VH₁₀C₁₀O₅ in P3̄m1 by ML-r2SCAN+rVV10 → effective mass of electrons 8.8 mₑ